ordered Ti0.5Zr0.5As0.5P0.5 in P-6m2, no. 187 / ML-r2SCAN meta-GGA / estimated band gap 0.00 eV
ordered Sn0.5Ge0.5Cu2 in I41md, no. 109, (Ge_Sn + Sn_Ge) defect complex, charge: 0 / ML-r2SCAN meta-GGA / energy to exchange two nearby atoms -0.06 eV
a-SiSrOxNy (Si:Sr = 61:39, O:N = 67:33) / ML-r2SCAN meta-GGA (remark: a learned potential made the glass) / formation energy -2.46 eV/atom
Zr3ZnAl3 in C2/m, no. 12 / ML-r2SCAN meta-GGA / formation energy -0.48 eV/atom